| Compound | Space group | Case | Theory | Remark | Result |
|---|---|---|---|---|---|
| non-crystalline Nb0.62Pb0.33Si0.05O1.98 | - | - | ML-r²SCAN with HSE06's shift | a learned potential made the glass; this method failed a lab check | predicted Eg (Tauc) 3.94 eV |
| CuZn(110)/1L-WSe2 | - | - | ML-r²SCAN+rVV10 | - | rigid work of separation 0.56 J/m² |
| zinc orthosilicate | No. 122 | N replacing O (NO), optimal growth conditions for forming the defect | ML-r²SCAN with HSE06 band edges | further charges may be stable | formation energy with the Fermi level at midgap 2.23 eV |
| Ca2AcRuO6 | No. 7 | - | ML-r2SCAN | - | predicted band gap 1.49 eV |
| LaSe/Ga2AsSb(110) | - | - | ML-r²SCAN with HSE06 band edges | this method failed a lab check | φBn 0.22 eV |
| BaCa2AlN3 | P4/mmm | - | ML-r2SCAN | without LO-TO splitting | highest phonon wavenumber at q = 0 (without LO–TO splitting) 802 cm-1 |
| Sr19Ag4TeSeO24 | No. 1 | - | ML-r2SCAN | without LO-TO splitting | highest phonon wavenumber at q = 0 (without LO–TO splitting) 580 cm-1 |
| Hf2CoPd (111) surface | No. 225 | - | ML-r2SCAN | - | specific surface energy 2.00 J/m² |
| Al0.75In0.25As/ZnTe0.125S0.875 heterostructure on a (110) GaAs substrate | - | - | ML-HSE06 + spin-orbit coupling | this method failed a lab check | CBM of ZnS0.875Te0.125 relative to In0.25Al0.75As -0.16 eV |
| Cs2BaTe2 | Ibam | - | ML-r²SCAN+rVV10 | - | me* 0.38 m₀ |
| Ag(111) on MoO3(100) (molybdite structure) | - | - | ML-r²SCAN+rVV10 | this method failed a lab check | separation work 0.71 J/m² |
| non-crystalline Zn0.45Si0.35Na0.2O1.25 | - | - | ML-r²SCAN+rVV10 | a learned potential made the glass | formation energy -2.29 eV per atom |
| Cu3Se2/4H-SiC(000-1) | - | - | ML-r²SCAN with HSE06 band edges | this method failed a lab check | φBn 1.78 eV |
| CuAuTe3 (11-20) surface | No. 156 | - | ML-r2SCAN | - | CH3 adsorption energy (r2SCAN) 0.87 eV |
| Mg(0001) in contact with B-terminated HfB2(0001) | - | - | ML-r²SCAN+rVV10 | this method failed a lab check | separation work 3.74 J/m² |
| BaAl2Fe2Cu3Re3 (211) surface | No. 213 | - | ML-r2SCAN | - | electron work function 3.58 eV |
| Co8Hf23Ag | P4/mmm | - | ML-r2SCAN | - | B0 125 GPa |
| Tm2Be31MoC18 | P63/mmc | - | ML-r2SCAN | - | B0 207 GPa |
| non-crystalline Sr0.71Zr0.29O1.29 | - | - | ML-r²SCAN+rVV10 | a learned potential made the glass | formation energy -3.27 eV per atom |
| AgCu2MgO2(SeO4)2 | No. 1 | - | ML-r2SCAN | - | me* 4.0 m₀ |
| radium oxide | No. 129 | V_O migration, ion charge: -2, path: the easiest | ML-HSE06 on a learned potential's paths | - | activation energy for migration 0.60 eV |
| GaAlP12N22 | No. 6 | N-on-Al antisite defect (NAl) | ML-DD-RSH-CAM | further charges may be stable | trap level Et − Ev (0/−) 2.86 eV |
| La9CSb5O4 | No. 85 | - | ML-r²SCAN+rVV10 | - | Drude plasma energy ħΩ_p 1.08 eV |
| Ca2Ga7 (31-3) surface | No. 8 | - | ML-r2SCAN | - | electron work function 3.87 eV |
| Ca16Mg3Sc3CuAg | No. 2 | - | ML-r2SCAN | - | Drude plasma energy ħΩ_p 1.78 eV |
| CaAl4O7 | P63/m | (10-10) surface, from the bulk band edges | ML-HSE06 | - | valence band maximum below the vacuum level 7.70 eV |
| In2Sn3Br8 | C2/m | - | ML-r²SCAN+rVV10 | - | predicted band gap 2.12 eV |
| BaSrDySbO6 | No. 216 | - | ML-r2SCAN | - | hole effective mass mh* 2.19 m₀ |
| GaCu4As8Ir2Au20 | P3m1 | - | ML-r2SCAN | - | Drude plasma energy ħΩ_p 3.55 eV |
| cadmium selenogallate | No. 82 | - | ML-r²SCAN+rVV10 | - | B0 40.1 GPa |
| LaSnTe | No. 139 | neutral Sn-site vacancy (VSn), Sn-rich limit | ML-r²SCAN+rVV10 | - | ΔEf 1.13 eV |
| Zr2Fe12Sn7 (12-30) surface | No. 174 | - | ML-r2SCAN | - | specific surface energy 1.15 J/m² |